Machine-learning estimates, not calculations

With estimated r2SCAN+rVV10, we obtain for InSe(0001) [R3m] deposited on BeO(0001)A [P63mc] a work of separation of 0.3 J m⁻².
With estimated r2SCAN+rVV10, we obtain for a RuAl(110) coating on LiNbO3(11−20) (remark: this method failed a lab check: a work of adhesion's change between two substrates) a work of separation of 1.5 J m⁻².
Calculations on Tc(10-10) [P63/mmc] deposited on Fe(100) [Im-3m] with estimated r2SCAN+rVV10 yield a work of separation of 4.8 J m⁻².
Calculations on ThSe(100) [Fm-3m] deposited on WTe2(001) [Pmn21] with estimated r2SCAN+rVV10 yield a work of separation of 0.8 J m⁻².